Machine-learning estimates, not calculations

formula  functional  remark  work of separation [J/m²]
Ga2Te5 (121) deposited on AgGaS2 (101)  ML-r2SCAN+rVV10  -  0.65
TaSi2 (10-10) deposited on Ti3AlC2 (0001)  ML-r2SCAN+rVV10  -  4.09
AlB2 (10-11) deposited on V2AlC (0001)  ML-r2SCAN+rVV10  -  4.7
NbC (100) deposited on GaF3 (01-12)  ML-r2SCAN+rVV10  this method failed a lab check: work of separation  0.87
Ca (001)/Al-terminated Ti2AlC (0001) (211 MAX structure)  ML-r2SCAN+rVV10  this method has passed no lab check, and failed one on pairs that react  1.51
P6/mmm YSi2(10-10) on P-3m1 CaZn2As2(10-11)  ML-r2SCAN+rVV10  this method failed a lab check: work of separation  0.75
TiSb2 (101) deposited on Co2MnSi (111)  ML-r2SCAN+rVV10  -  3.2
Fm-3m TiC(100) on R-3m RbTmO2(0001)  ML-r2SCAN+rVV10  this method failed a lab check: work of separation  0.29